Estimated by a model fitted to DFT

{"compound": "Zr-terminated ZrB₂(0001)/Pt(001) interface", "method": "surrogate r²SCAN+rVV10", "remark": "this method has passed no lab check, and failed one on pairs that react", "work of separation W_sep [J m-2]": 6.6}
{"compound": "Immm Nb₃B₄(001) covered by P6₃/mmc Ti₂GaN(10-10)", "method": "surrogate r²SCAN+rVV10", "work of separation W_sep [J m-2]": 3.6}